Estimates for ideal, clean interfaces

ML-estimated r2SCAN+rVV10 gives a film of Te (10-10) on InN (10-10) a work of separation of 0.95 J/m².

ML-estimated r2SCAN+rVV10 gives P4/nmm LiOH(001) on R-3c LaAlO3(11-20) a work of separation of 0.56 J/m².